Rough figures, taken from calculations and perturbed at random.

With exchange and correlation described by approximate r2SCAN+rVV10, the work per unit area to separate the interface into two free surfaces for the TiSi2(001) [Fddd]/Hf5Al3N(0001) interface is 3.82 J m-2.
For the Sb2S3(100)/Ca3Ti2O7(100) interface, we find the approximate r2SCAN+rVV10 work per unit area to separate the interface into two free surfaces to be about 0.64 J m-2.
Evaluating the work per unit area to separate the interface into two free surfaces for Fddd TiSi2(001) on R-3m Bi2Se3(0001) (remark: this method failed a lab check: work of separation) with approximate r2SCAN+rVV10 gives 0.72 J m-2.
The entry for BL LiOH records the approximate r2SCAN+rVV10 energy per unit area required to separate the layers as about 0.0 J m-2.
The table lists the approximate r2SCAN+rVV10 work per unit area to separate the interface into two free surfaces for the NbGa3(001)/Cu2ZnGeS4(001) interface (remark: this method failed a lab check: work of separation) as 1.56 J m-2.
[approximate r2SCAN+rVV10] The work per unit area to separate the interface into two free surfaces for the V3B2(100)/Ni3Si(110) interface is about 6.11 J m-2.
Q: What is the approximate r2SCAN+rVV10 work per unit area to separate the interface into two free surfaces for the LaSe(100)/TlCl(100) interface (remark: this method failed a lab check: work of separation)? A: about 0.41 J m-2.
